Estimated by a model fitted to DFT

{"compound": "cuprite Cu2O", "system": "1NN complex of one K atom in an interstitial position with one Li atom in an interstitial position", "method": "surrogate HSE06", "pair binding energy (K_i(+1) + Li_i(+1) → K_i–Li_i(+2)) [eV]": -0.4}
{"compound": "hexagonal La2O3", "system": "substitutional nickel on the lanthanum sublattice next to yttrium in place of one lanthanum atom", "method": "ML-estimated HSE06", "binding energy for all-neutral constituents [eV]": 0.09}